These calculated values have been blurred a little, so none is exact.

The approximate HSE06 hybrid DFT result for the metastable trap level Et − Ev (5+/4+) of As(Ge)–N(O) in tetragonal GeO₂ (remark: As_Ge–N_O(+4) has rearranged away from the named sites; As_Ge–N_O(+4) may not be converged) is about -0.15 eV.
Approximate HSE06 hybrid DFT metastable trap level Et − Ev (2+/+) for Al(Zn)–V(O) in zincite (ZnO): about 1.47 eV.
Method: approximate HSE06 hybrid DFT; property: metastable trap level Et − Ev (-/2-); structure: V(O)–V(Zr) in monoclinic ZrO₂; value: about 1.2 eV.
System: N(Se)–V(Zn) in zincblende ZnSe (F4̄3m) (remark: N_Se–v_Zn can rearrange into a lower defect); functional: approximate HSE06 hybrid DFT; metastable trap level Et − Ev (-/2-): 0.77 eV.
Within the approximate r2SCAN meta-GGA approximation, the metastable trap level Et − Ev (0/-) for Sr(Zr)–Hᵢ in m-ZrO₂ takes the value about 0.5 eV.
Modelling O(As)–Se(As) in zincblende GaAs (F4̄3m) with approximate r2SCAN meta-GGA, one finds that the metastable trap level Et − Ev (2+/+) is 1.10 eV.
Entry for Mg(Ti)–Hᵢ in antiferrodistortive TiSrO₃ (remark: sensitive to the host's soft mode; the perfect host can distort, which the reference lacks; the host may rearrange around Mg_Ti–H_i(+1)): approximate HSE06 hybrid DFT metastable trap level Et − Ev (+/0) = 0.77 eV.
What does approximate r2SCAN meta-GGA give for the metastable trap level Et − Ev (3+/2+) of V(S)–V(S) in zincblende ZnS (F4̄3m)? about 0.1 eV.
[approximate r2SCAN meta-GGA] The metastable trap level Et − Ev (2+/+) for N on P's site next to a vacancy of P in zinc-blende InP (F-43m) is -0.06 eV.
When Al(Ga)–C(O) in β-Ga₂O₃ (C2/m) (remark: Al_Ga–C_O(+4) has rearranged away from the named sites) is treated with approximate PBE0, the metastable trap level Et − Ev (4+/3+) is about 2.9 eV.
Modelling V(Hf)–Hᵢ in ordered Hf₀.₅Zr₀.₅O₂ (Pc, ordered alloy structure) with approximate r2SCAN meta-GGA, one finds that the metastable trap level Et − Ev (-/2-) is about 1.2 eV.
In the case of B(Ga)–N(As) in zincblende GaAs, the metastable trap level Et − Ev (0/-) from approximate r2SCAN meta-GGA is about 0.73 eV.
The value we adopt for the approximate r2SCAN meta-GGA metastable trap level Et − Ev (6+/5+) of C(O)–Hᵢ in bixbyite In₂O₃ (Ia3̄) (remark: the host may rearrange around C_O–H_i(+5); C_O–H_i(+5) may not be converged) is about 0.1 eV.
As for Al(Zn)–V(Te) in cubic ZnTe (remark: Al_Zn–v_Te can rearrange into a lower defect), the metastable trap level Et − Ev (2+/+) with approximate r2SCAN meta-GGA comes out at -0.15 eV.
The approximate HSE06 hybrid DFT result for the metastable trap level Et − Ev (-/2-) of Zr on Hf's site next to a vacancy of Hf in monoclinic HfO2 (P21/c) (remark: the host may rearrange around Zr_Hf–v_Hf(-1)) is 1.96 eV.
